| compound | symmetry | theory | result |
|---|---|---|---|
| Y₂K₂S₃ | R3̄m | ML-r2SCAN, quasi-harmonic to first order | mean linear thermal expansion at 300 K by r2SCAN 17.5 10⁻⁶/K |
| Ta₂Mg | P6₃/mmc | ML-r2SCAN | mean linear thermal expansion at 300 K 7.8 ppm/K |
| Ta₂Cs₂C₁₈N | P3̄m1 | ML-r2SCAN | mean linear thermal expansion at 300 K 10.1 ppm/K |
| BiP | R3m | ML-r2SCAN+rVV10, quasi-harmonic to first order | mean linear thermal expansion at 300 K by r2SCAN 10.2 10⁻⁶/K |
| La₆CP₂ | P2₁/m | ML-r2SCAN | mean linear thermal expansion at 300 K 9.2 ppm/K |
| Fe₆TmGe₆ | Immm | ML-r2SCAN | mean linear thermal expansion at 300 K 12.8 ppm/K |
| ZrCr₂B₄Mo | P3̄m1 | ML-r2SCAN, quasi-harmonic to first order | mean linear thermal expansion at 300 K by r2SCAN 6.2 10⁻⁶/K |
| AlSc₃ | Pm3̄m | ML-r2SCAN, quasi-harmonic to first order | mean linear thermal expansion at 300 K by r2SCAN 10.6 10⁻⁶/K |
| marcasite CrSb₂ | - | ML-r2SCAN, quasi-harmonic to first order | mean linear thermal expansion at 300 K by r2SCAN 11.3 10⁻⁶/K |
| Ta₂CTe₂ | P3̄m1 | ML-r2SCAN, quasi-harmonic to first order | mean linear thermal expansion at 300 K by r2SCAN 9.6 10⁻⁶/K |
| WPb₄Ti₃Ta₄Sr₃O₂₅ | R3m | ML-r2SCAN | mean linear thermal expansion at 300 K 7.4 ppm/K |
| AlSr₂LiGe₂ | Imma | ML-r2SCAN+rVV10, quasi-harmonic to first order | mean linear thermal expansion at 300 K by r2SCAN 15.3 10⁻⁶/K |
| Y₄CTe₂ | C2/m | ML-r2SCAN | mean linear thermal expansion at 300 K 10.9 ppm/K |
| Cu2NiZnO4 | P-1 | ML-r2SCAN, quasi-harmonic to first order | mean linear thermal expansion at 300 K by r2SCAN 9.5 10⁻⁶/K |
| AlSb | P6₅22 | ML-r2SCAN | mean linear thermal expansion at 300 K 7.8 ppm/K |
| Hf₂GeSi₃ | Pmmn | ML-r2SCAN | mean linear thermal expansion at 300 K 9.1 ppm/K |